At the ML-HSE level, a (0 1 0)-oriented surface of BiRb2IrO8 (Cmmm, No. 65) (from the bulk band edges) shows an E_vac − E_CBM of 3.7 eV.
According to ML-HSE, a (1 1 0)-oriented surface of Ba4Fe6O12(SeO4) (I-43m, No. 217) (from the bulk band edges) has an E_vac − E_CBM of 2.6 eV.
At the ML-r²SCAN+rVV10 level, a (0 0 1)-oriented surface of Cd3Hg2S5 (I-4m2, No. 119) (from the bulk band edges) shows an E_vac − E_CBM of 5.0 eV.
At the ML-HSE level, a (0 2 1)-oriented surface of Cs2UF6 (Cmcm, No. 63) (from the bulk band edges) shows an E_vac − E_CBM of 2.0 eV.
At the ML-r²SCAN level, a (0 0 1)-oriented surface of MnThS3 (Pnma, No. 62) (from the bulk band edges) shows an E_vac − E_CBM of 3.7 eV.
At the ML-HSE level, a (1 0 2)-oriented surface of ScBiTe3 (Pnma, No. 62) (from the bulk band edges) shows an E_vac − E_CBM of 4.0 eV.
According to ML-HSE, the (110) surface of BaCdTe2 (I-42d) (from the bulk band edges) has an E_vac − E_CBM of 3.0 eV.
According to ML-HSE, a (1 0 3)-oriented surface of Ta2RuRhSn2 (I-42d, No. 122) (from the bulk band edges) has an E_vac − E_CBM of 3.7 eV.